However they are worded, all statements below give machine-learned estimates of the named method's results, not calculations or measurements. Some random noise has been added.

With the surrogate HSE06 functional, the binding energy E_b (neutral defects, positive if bound) for an interstitial Na atom neighboring W incorporated on the Ce sublattice in ceria (CeO2) (Fm-3m, #225) works out to 1.0 eV.
Property: E_bind (neutral pair from neutral constituents, positive if bound); system: a complex of bromine on the selenium site and germanium on the zinc site in zinc-blende ZnSe (F-43m); surrogate HSE06 value: 1.17 eV.
For the complex binding energy (energy cost of separating the pair) for neutral pair from neutral constituents of the Re-vacancy pair (Re_Zn–Va_S) in zinc blende SZn, surrogate HSE06 yields 1.4 eV.
For reference, the surrogate HSE06 binding energy (positive if they attract) (between neutral defects) for an As atom occupying a Zn lattice site neighboring interstitial Au in wurtzite ZnO (P6₃mc) is 1.7 eV.
At the surrogate HSE06 level, the pair binding energy (neutral defects, positive if bound) for the Be<sub>Mg</sub>–Pd<sub>Mg</sub> center in MgO is 0.9 eV.
Applied to the Au_La–Pd_i pair in hexagonal La2O3, surrogate HSE06 gives the Eb for neutral pair from neutral constituents (positive if bound) as 4.5 eV.
This section concerns a pair made of a nitrogen-for-oxygen substitution and a ruthenium-for-aluminum substitution (NO–RuAl) in θ-aluminum oxide, whose pair binding energy for neutral defects (energy released on pairing) in surrogate HSE06 is 1.51 eV.
Entry for the Ga_Mg–Se_O center in rock-salt magnesium oxide: surrogate HSE06 binding energy (positive if they attract) (between neutral defects) = about 0.6 eV.
